formula	space group	case	method	remark	result
Sr$_{5}$Pd$_{4}$S	#115	(001) face	ML-r2SCAN	-	adsorption energy of OH by r2SCAN -1.6 eV
Sb	#166	V in dilute solid solution	ML-r2SCAN+rVV10	-	heat of solution from its element 1.0 eV
Ag$_{2}$SeS	#36	neutral S vacancy (V$_{S}$), S-rich	ML-r2SCAN	-	formation energy 0.7 eV
BaSr3Si2	Pmc21	-	ML-r2SCAN	-	bulk modulus 29 GPa
CaF$_{2}$(110) (fluorite type) with a Cu(001) overlayer	-	-	ML-r2SCAN+rVV10	this method failed a lab check	work of separation 0.5 J/m²
Pd$_{3}$Cu$_{2}$Au$_{8}$	#10	-	ML-r2SCAN	-	shear modulus 35 GPa
melt-quenched amorphous arsenic-selenium-sulfur (24 at.% As, 29 at.% Se and 47 at.% S)	-	-	ML-r2SCAN with HSE06's shift	a learned potential made the glass; this method failed a lab check	predicted Tauc gap 1.9 eV
tetragonal Cu$_{2}$WS$_{4}$(001) covered by cubic KMgF$_{3}$(100)	-	-	ML-r2SCAN+rVV10	this method failed a lab check	work of separation 0.3 J/m²
Na4SiSe4	Pnma	Si vacancy	ML-HSE06	further charges may be stable	transition level above valence band (0/-1) 1.9 eV
CuYbOSe	#129	-	ML-r2SCAN	-	plasma frequency 1.3 eV
Ti$_{3}$Ga on Ge(001)	-	-	ML-r2SCAN	-	interface energy 0.2 J/m²
Rb2Cu2ThSe4	C2/m	-	ML-r2SCAN+rVV10	without LO-TO splitting	highest zone-center phonon frequency 207 cm-1